Machine-learning estimates, not calculations

Task: estimate the ML-estimated DFT (r2SCAN) result for Sbᵢ diffusion in zinc-blende ZnS (triply positive).
Answer: migration barrier 1.31 eV